Estimates, from a fitted model

For each compound: ML-estimated optical dielectric constant; ML-estimated atomic volume Ω [Å³]; ML-estimated melting point [kelvin]; ML-estimated Debye characteristic temperature [K]; ML-estimated nanoindentation hardness [GPa]
Sc0.24Al0.76N is 4.70, 11.06, 2400, 799, 15.5
As<sub>11</sub>B<sub>3</sub>Nb<sub>2</sub>Rb<sub>14</sub> is 5.3, 33.4, 970, 146, 1.62
cesium gallium bismuth oxide CsGaBi<sub>2</sub>O<sub>5</sub> is 4.24, 18.24, 1200, 235, 3.57
potassium lutetium tetrafluoride is 2.01, 15.43, 1300, 299, 1.57
aluminum gallium nitride Al<sub>0.1</sub>Ga<sub>0.9</sub>N is 4.97, 11.42, 2100, 638, 15.8
GeLiO<sub>5</sub>Sb is 3.21, 11.69, 1600, 481, 5.4
F-43m PdCl is 6.9, 20.5, 740, 169, 1.09
rubidium barium zirconium fluoride RbBa<sub>2</sub>Zr<sub>2</sub>F<sub>13</sub> is 2.25, 15.49, 1000, 256, 2.46
Rb2Sn3S4 is 5.9, 30.2, 900, 171, 0.95
CdVTiPO8 is 4.07, 12.34, 1300, 440, 6.4
C0.2Ge0.8 is 12.1, 17.78, 1100, 439, 10.1
Na<sub>3</sub>O<sub>6</sub>Ru<sub>2</sub>Sb is 6.0, 12.07, 1200, 365, 4.99
lead tin telluride Pb<sub>0.3</sub>Sn<sub>0.7</sub>Te is 43.8, 32.0, 1100, 192, 0.436